Values estimated by a neural network for materials that may not exist

With ML-HSE06, we obtain for Y₃VO [Pm3̄m] a predicted band gap of 0.0 eV.